# Learned estimates of DFT results

At the ML-r²SCAN+rVV10 level, amorphous Si$_{0.62}$Al$_{0.38}$O$_{1.081}$N$_{0.486}$ (remark: a learned potential made the glass) shows a formation energy of -2.38 eV per atom.
According to ML-r²SCAN, a (11$\bar{2}$)-oriented surface of W$_2$Ni$_7$Pd in #12 has a surface energy per unit area of 2.38 J/m².
According to ML-r²SCAN, a (210)-oriented surface of SeSbF$_7$ in #198 has an ionisation energy of 9.16 eV.
According to ML-HSE06 + spin-orbit coupling, the MgS/InP heterojunction, coherently strained to (110)-oriented GaAs (remark: this method failed a lab check) has a valence band step from the second layer to the first layer of -2.33 eV.
At the ML-r²SCAN+rVV10 level, amorphous Ge$_{20}$Si$_{15}$Se$_{52}$Te$_{13}$ (remark: a learned potential made the glass) shows a formation energy of -0.23 eV per atom.
At the ML-HSE level, a B-for-O substitution ($\mathrm{B_{O}}$) in Sr$_3$InRhO$_6$ in #167 (remark: further charges may be stable) shows a (0/-) acceptor level above the valence band of 2.20 eV.
According to ML-r²SCAN+rVV10, Cd$_3$Te$_2$Ru$_6$Se$_3$S$_{10}$ in #43 has a m$_h$ of 2.11 m_0.
According to ML-r²SCAN+rVV10 with HSE06 band edges, K(110) on PbWO4(101) (scheelite structure) has an n-SBH of 0.59 eV.